Estimates, from a fitted model

ML-estimated energy of formation [eV/atom]
Eu2CrS5 | -1.70
intermetallic HfGaTl$_2$ | -0.15
GePd3 | -0.49
Ba2 Ge3 Si2 | -0.49
beryllium telluride Be$_{13}$Te | -0.07
Fe13Ni126 | -0.06
TaZn3 | -0.13
Hg2 O4 Te1 | -0.81
Al1 H2 K1 O5 Ru1 | -1.84
barium telluride Ba$_3$Te | -1.02
B5 Br1 O10 (P2$_1$/c) | -1.96
manganese iron nitride Mn$_{2.9}$Fe$_{0.1}$N$_{1.95}$ (I4/mmm) | -0.41
Au1 Br5 O14 (P2$_1$/c) | -0.02
S4 Sb2 Zn1 | -0.46
Cr1 I4 S1 | -0.31
Al$_{0.6}$Si$_{0.4}$Cu | -0.16
F8 Sb1 Y1 | -3.11
cobalt bromide CoBr$_3$ | -0.59
P3 S1 | -0.16
Rb5CrBr3O13 | -1.08
Zn4Ni | -0.18
neodymium titanium telluride Nd$_2$TiTe | -0.85
Co1 Li3 O3 | -1.84
intermetallic Mo$_4$Pb | 0.18